Estimates for ideal, clean interfaces

Pm-3m RuAl(110) on I-42d CuGaTe2(110) by ML-predicted r2SCAN+rVV10 (remark: this method failed a lab check: work of separation) => work of separation 1.9 J/m²
Pbcn V2C(110) on I-43m Pd16S7(110) by ML-predicted r2SCAN+rVV10 => work of separation 4.72 J/m²
AgGaS2(110) (I-42d)/CuCrO2(1-102) (R-3m) interface by ML-predicted r2SCAN+rVV10 => work of separation 0.79 J/m²
LaPd3(111) (Pm-3m)/Ag2SO4(001) (Fddd) interface by ML-predicted r2SCAN+rVV10 (remark: this method failed a lab check: work of separation) => work of separation 2.08 J/m²